Machine-learning estimates, not calculations

Task: estimate the estimated r²SCAN+rVV10 result for Pm-3n V3Sn(100) on P2/c InNbO4(010) (remark: this method failed a lab check: work of separation).
Answer: work of separation 2.57 J/m²

Q: What does estimated r²SCAN+rVV10 give for a Ta4AlC3(0001) [P63/mmc]/CaIn2P2(0001) [P63/mmc] junction (remark: this method failed a lab check: work of separation)?
A: The work of separation is 2.68 J/m².

Q: What does estimated r²SCAN+rVV10 give for an YZn(111) [Pm-3m]/NaNO3(0001) [R-3c] junction (remark: this method failed a lab check: work of separation)?
A: The work of separation is 2.09 J/m².

Q: What does estimated r²SCAN+rVV10 give for a V8N(100) [P42/mnm]/CuCl(110) [F-43m] junction (remark: this method failed a lab check: work of separation)?
A: The work of separation is 2.55 J/m².

Q: What does estimated r²SCAN+rVV10 give for a Fe(110) coating on B-terminated aluminium diboride-structured ScB2(0001) (remark: this method has passed no lab check, and failed one on pairs that react)?
A: The work of separation is 5.5 J/m².

Q: What does estimated r²SCAN+rVV10 give for a Ta(110) [Im-3m]/TiRu(111) [Pm-3m] junction?
A: The work of separation is 4.83 J/m².

Q: What does estimated r²SCAN+rVV10 give for a Ti2InN(0001) [P63/mmc]/TaN(100) [Fm-3m] junction?
A: The work of separation is 4.12 J/m².

Task: estimate the estimated r²SCAN+rVV10 result for a Pt3Si(110) [C2/m]/CrBr3(0001) [R-3] junction (remark: this method failed a lab check: work of separation).
Answer: work of separation 0.43 J/m²

Task: estimate the estimated r²SCAN+rVV10 result for a Ti8Se3(20-1) [C2/m]/ThIr5(10-10) [P6/mmm] junction.
Answer: work of separation 5.69 J/m²

Q: What does estimated r²SCAN+rVV10 give for I41/amd Sn(110) on P4/mmm Sr2Nb5O9(001)?
A: The work of separation is 1.07 J/m².

Q: What does estimated r²SCAN+rVV10 give for a Na(110) coating on B-terminated aluminium diboride-structured YB2(0001) (remark: this method has passed no lab check, and failed one on pairs that react)?
A: The work of separation is 2.47 J/m².

Q: What does estimated r²SCAN+rVV10 give for a LaRh2(100) [Fd-3m]/Pr2O3(100) [Ia-3] junction (remark: this method failed a lab check: work of separation)?
A: The work of separation is 2 J/m².

Q: What does estimated r²SCAN+rVV10 give for an YSe(100) [Fm-3m]/CoGa3(001) [P42/mnm] junction?
A: The work of separation is 1.89 J/m².

Q: What does estimated r²SCAN+rVV10 give for a TaO2(100) [P42/mnm]/Fe(110) [Im-3m] junction?
A: The work of separation is 2.32 J/m².

Task: estimate the estimated r²SCAN+rVV10 result for a Cu2ZnSnS4(001) [I-4]/Ga2AsP(001) [P-4m2] [zincblende (100)] junction.
Answer: work of separation 1.7 J/m²

Task: estimate the estimated r²SCAN+rVV10 result for a Ti5Si4(001) [P41212]/NbP(001) [I41md] junction.
Answer: work of separation 4.24 J/m²